Surrogate-model predictions

- 4H-SiC, nearest-neighbor pair of a vacancy on the silicon site and a gold atom occupying a silicon site: ML-HSE06 binding energy (positive if they attract) (Fermi level at the valence band's top) 1.19 eV
- baddeleyite-type HfO2, P_Hf substitutional defect adjacent to Mg substituting for Hf: ML-predicted HSE06 binding energy (positive if they attract) (Mg_Hf(-2) + P_Hf(-1) → Mg_Hf–P_Hf(-3)) 0.11 eV
- tetragonal SrTiO3, complex of a Li atom occupying a Sr site and a W atom occupying a Ti site: ML-predicted HSE06 binding energy of the complex formed via Li_Sr(-1) + W_Ti(+1) → Li_Sr–W_Ti(0) 0.03 eV
- wurtzite GaN [P63mc], one Zn atom in place of a host Ga atom as a nearest neighbour of the Cd-on-Ga substitution: ML-HSE06 pair binding energy (Cd_Ga(0) + Zn_Ga(-1) → Cd_Ga–Zn_Ga(-1)) 0.26 eV
- wurtzite BeO, complex of Na substituting for Be and Hf at a site normally held by Be at nearest-neighbour separation: ML-HSE06 reaction energy gain for Hf_Be(-2) + Na_Be(-1) → Hf_Be–Na_Be(-3) -0.51 eV
- θ-Al2O3, C on Al's site next to Cu on Al's site: estimated HSE06 energy gain upon C_Al(+1) + Cu_Al(0) → C_Al–Cu_Al(+1) 0.72 eV
- bulk hexagonal BN, S_N-Y_B complex: ML-estimated HSE06 binding energy (positive if they attract) (S_N(0) + Y_B(0) → S_N–Y_B(0)) 1.57 eV
- C [Fd-3m], extra, interstitial carbon atom beside an oxygen atom occupying a carbon site: ML-HSE06 binding energy when E_F lies at the valence band's top 3.48 eV
- alpha-quartz SiO2 [P3221], extra, interstitial Li atom beside a F interstitial: ML-HSE06 neutral complex dissociation energy 6.88 eV
- diamond cubic Si [Fd-3m], Mg on the Si sublattice directly beside Sn substituting for Si: ML-estimated HSE06 fixed-charge binding energy for Mg_Si(0) + Sn_Si(0) → Mg_Si–Sn_Si(0) 0.61 eV
- zinc-blende SiGe [F-43m], substitutional P on the Si sublattice paired with a Co interstitial, an ordered alloy: ML-estimated HSE06 binding energy of the complex formed via P_Si(+1) + Co_i(0) → P_Si–Co_i(+1) 0.06 eV
- ZB GaAs, molybdenum at a gallium site paired with a Ta_Ga substitution: ML-HSE06 stabilization energy of the pair in Mo_Ga(-1) + Ta_Ga(0) → Mo_Ga–Ta_Ga(-1) 0.36 eV
- germanium, In_Ge substitutional defect adjacent to one Al atom in place of a host Ge atom: estimated HSE06 neutral-state association energy -0.12 eV
- InGaZnO4 [P2/m], complex of Ba on the Zn sublattice and one H atom in an interstitial position at nearest-neighbour separation, an ordered alloy: ML-estimated HSE06 complex binding energy for total charge +1 0.31 eV
- 2H-WS2 [P63/mmc], nitrogen at a sulfur site paired with sodium at a tungsten site: surrogate HSE06 complex binding energy, N_S(0) + Na_W(-1) → N_S–Na_W(-1) 0.68 eV
- 2H-MoS2, yttrium on the molybdenum site paired with a Mn_i interstitial: estimated HSE06 binding energy (positive if they attract) (Fermi level at the valence band's top) 1.33 eV
- HfZrO4 [Pc], Ca at a site normally held by Hf and Fe at a site normally held by Zr side by side, an ordered alloy: ML-predicted HSE06 pair binding energy (Ca_Hf(-2) + Fe_Zr(0) → Ca_Hf–Fe_Zr(-2)) 0.33 eV
- sinoite (Si2N2O), one Ca atom in place of a host Si atom next to O on the N sublattice: ML-predicted HSE06 binding energy in the neutral charge state 5.59 eV
- β-Si3N4, Mg atom occupying a Si site beside a C_Si substitution: estimated HSE06 fixed-charge binding energy (q = -2) 0.62 eV
- monoclinic ZrO2, complex of nitrogen on the oxygen site and a W_Zr substitution: estimated HSE06 binding energy for all-neutral constituents 2.73 eV
- anatase (TiO2), 1NN complex of a single N atom replacing O with Hf substituting for Ti: surrogate HSE06 fixed-charge binding energy (q = -1) -0.22 eV
- cubic Sc2O3 [Ia-3], single Sc vacancy paired with Na occupying one Sc site at nearest-neighbour distance: ML-HSE06 binding energy (Fermi level at mid-gap) -1.34 eV
- zinc-blende InP, nearest-neighbour configuration of a single Be atom replacing In and an interstitial F atom: surrogate HSE06 binding energy (positive if they attract) (Be_In(-1) + F_i(+1) → Be_In–F_i(0)) 0.89 eV
- rock-salt MgO, Fe_Mg substitutional defect with a single F atom replacing O as its nearest neighbour: ML-HSE06 binding energy of the neutral pair 1.39 eV